Predictions of a model fitted to DFT

crystal & symmetry & theory & remark & top optical phonon [cm⁻¹] \\
\hline
La$_2$O$_2$Te (lanthanum oxytelluride) & Amm2, No. 38 & ML-r²SCAN & without LO-TO splitting & 419 \\
Bi$_3$O$_9$W$_2$ & C2/c, No. 15 & ML-HSE06 & without LO-TO splitting & 837 \\
O$_6$Sn$_2$Zr & Pbcn, No. 60 & ML-HSE06 & without LO-TO splitting & 781 \\
Li8Ge3Sb4Te6 & R3m & ML-r2SCAN+rVV10 & without LO-TO splitting & 374 \\
Ti2Te3 & P-1 & ML-r2SCAN+rVV10 & without LO-TO splitting & 253 \\
BaMnS$_6$Si$_2$ & C2/c, No. 15 & ML-r²SCAN & without LO-TO splitting & 587 \\
Cs2MnP2S7 & Pm & ML-r2SCAN+U & without LO-TO splitting & 627 \\
Si3Te5Se & P21/c & ML-r²SCAN & without LO-TO splitting & 439 \\
BaGa$_2$Li$_2$N$_2$O$_2$ & P4$_2$/m, No. 84 & ML-r²SCAN & without LO-TO splitting & 692 \\
Hf$_2$O$_{12}$RaSr$_3$Zr$_2$ & P-1, No. 2 & ML-HSE06 & without LO-TO splitting & 830 \\
AlHf$_4$N$_8$Ta & P2$_1$/c, No. 14 & ML-r²SCAN & without LO-TO splitting & 790 \\
KMnF$_3$ (potassium manganese trifluoride) & Pm-3m, No. 221 & ML-r2SCAN+U+rVV10 & without LO-TO splitting & 417 \\
SrTiO$_3$ (strontium titanium oxide) & Pba2, No. 32 & ML-r²SCAN & without LO-TO splitting & 797 \\
Al$_2$PbS$_4$ & I422, No. 97 & ML-r²SCAN & without LO-TO splitting & 492 \\
CsSiTe$_3$ & Cc, No. 9 & ML-r2SCAN+rVV10 & without LO-TO splitting & 410 \\
ordered BeSe$_{0.25}$S$_{0.75}$ & P-43m, No. 215 & ML-r²SCAN & without LO-TO splitting & 620 \\
Cu3Fr2Si3P6 & I-43m & ML-r²SCAN & without LO-TO splitting & 497 \\
CdSnAs$_2$ (cadmium tin diarsenide) & I-42d, No. 122 & ML-r2SCAN+rVV10 & without LO-TO splitting & 231 \\
Li3BiTe3 & R-3 & ML-r²SCAN & without LO-TO splitting & 319 \\
Fe4Si2Sn2S7O7 & P-1 & ML-r2SCAN+U & without LO-TO splitting & 983 \\
TiN (titanium mononitride) & P-62m, No. 189 & ML-r²SCAN & without LO-TO splitting & 667 \\
CuO$_8$ScW$_2$ & C2/c, No. 15 & ML-r²SCAN & without LO-TO splitting & 875 \\
As$_2$O$_{13}$Zr$_4$ & C2, No. 5 & ML-r²SCAN & without LO-TO splitting & 882 \\
Sc3GaS6 & Cmc21 & ML-r²SCAN & without LO-TO splitting & 399 \\
Nd$_4$NiO$_8$Ra & Pmc2$_1$, No. 26 & ML-PBE0 & without LO-TO splitting & 652 \\
CuMoO$_4$ (copper(II) molybdate) & P-1, No. 2 & ML-PBEsol+U & without LO-TO splitting & 906 \\
ordered Cs$_{0.5}$Rb$_{0.5}$SmS$_2$ & Pmma, No. 51 & ML-r²SCAN & without LO-TO splitting & 294 \\
MnNi$_2$Rh$_{12}$Sc$_9$ & Im-3, No. 204 & ML-r²SCAN & without LO-TO splitting & 267 \\
Co$_3$Se$_4$ (tricobalt tetraselenide) & Fd-3m, No. 227 & ML-r²SCAN & without LO-TO splitting & 290 \\
Y8CrH16W7O48 & Cmcm & ML-r2SCAN+U & without LO-TO splitting & 3628 \\
CoY$_2$ & Fd-3m, No. 227 & ML-r²SCAN & without LO-TO splitting & 181 \\
As$_2$Fe$_3$Mg$_6$SbSe$_{18}$ & R-3, No. 148 & ML-r2SCAN+U & without LO-TO splitting & 291 \\